# Values estimated by a neural network (not simulated directly)

Calculations on Sr2Ge10B12O39 (P-1) with ML-r²SCAN yield a mass-specific isochoric heat capacity at 298 K of 0.575 kJ/(kg K).
Calculations on AgEuI3 (Cmcm) with ML-r²SCAN+rVV10 shifted to the HSE06 gap yield a zero-frequency electronic refractive index of 2.07.
Calculations on Er on Zr's site in Hf7ZrO16 (P1) with ML-r²SCAN with HSE06 band edges (remark: further charges may be stable; 4f levels left out) yield an Ec − ε(-1/0) of 5.12 eV.
Calculations on AuIrHf (I4mm) with ML-r²SCAN yield a bulk resistivity times mean free path along the axis where the product is largest of 35.3 ×10⁻¹⁶ Ω m².
Calculations on In2Ca3Fr6Te2Cl14 (I4/mmm) with ML-r²SCAN+rVV10 shifted to the HSE06 gap yield a nc(589 nm) of 1.99.
With ML-r²SCAN, we obtain for In5NiY3 (P-62m) an elastic constant C33 of 125 GPa.
Calculations on RuGeB2O6 (P-3m1) (T = 300 K) with ML-r²SCAN+U yield a phonon frequency at which cumulative κ_lat reaches 50% of the total of 99 cm^-1.
With ML-r²SCAN, we obtain for ZrMg(PO4)2 (C2/m) an elastic constant C13 of 44 GPa.